Output of a DFT surrogate (not calculations).

With ML-HSE06 with spin–orbit coupling, we obtain for AlN/In0.0625Ga0.9375N on GaN(10−10) (remark: this method failed a lab check) a hole barrier from AlN into In₀.₀₆₂₅Ga₀.₉₃₇₅N of -0.67 eV. With ML-HSE06 with spin–orbit coupling, we obtain for In0.125Ga0.875N/AlN on GaN(0001) (remark: this method failed a lab check) a hole barrier from In₀.₁₂₅Ga₀.₈₇₅N into AlN of 0.68 eV.